ML estimates for materials that may not exist (not simulated directly)

- Nb3Ge contact to AlGaN2(000-1): ML-r²SCAN with HSE06 band edges (remark: this method failed a lab check) n-SBH 1.8 eV
- Mg2Au on InGaP2(001): ML-DFT (r2SCAN) γ_int 0.3 J/m^2